{"formula": "LaBiIn2Se4", "sg": "P2/m", "xc": "ML-r2SCAN+rVV10", "effective mass of electrons [m_0]": 0.233}
{"formula": "K3FrRe2O8", "sg": "P-3m1", "xc": "ML-r2SCAN meta-GGA", "effective mass of electrons [m_0]": 4.2}
{"formula": "CsPbScCl6", "sg": "P-31c", "xc": "ML-r2SCAN+rVV10", "effective mass of electrons [m_0]": 20.1}
{"formula": "P10H8Pt2", "sg": "P21/c", "xc": "ML-r2SCAN+rVV10", "effective mass of electrons [m_0]": 0.77}